Rough figures, taken from calculations and perturbed at random.

Approximate DFT-r2SCAN migration barrier (in all three dimensions) for vacancy-mediated In diffusion on the Nb sublattice in Nb (Im-3m, No. 229, bcc): 0.41 eV.
For the P4_132 Mo3Al2C (110)/Fm-3m Mg2Sn (110) interface (remark: this method failed a lab check: a barrier's change between two metals on one substrate), the electron barrier expected from approximate r²SCAN+rVV10 with HSE06 band edges is about -0.09 eV.
Method: approximate r²SCAN+rVV10 with HSE06 band edges; property: electron barrier from the lower sheet into the upper; structure: the BiOCl/SrFI vdW heterojunction; value: about -3.0 eV.
Using approximate DFT-r2SCAN, we find that the binding energy (positive if they attract) (Li_Zn(-1) + v_Se(0) → Li_Zn–v_Se(-1)) for a Se vacancy complexed with a Li atom occupying a Zn lattice site (V_Se–Li_Zn) in cubic ZnSe is about 0.2 eV.
The value we adopt for the approximate DFT-r2SCAN lowest energy found relative to the nearest pair (charge -2, 4.31 Å apart) of a Zr vacancy complexed with an O vacancy (V_Zr–V_O) in m-ZrO2 is 1.84 eV.
The segregation energy at the deepest site that approximate DFT-r2SCAN assigns to Ag with Li in solid solution (500 K) is about 0.02 eV.
Approximate DFT-r2SCAN predicts the segregation energy per defect for a Σ11(332) grain boundary in Cu with O in hole 2 and S for its tight atom to be about -0.23 eV.
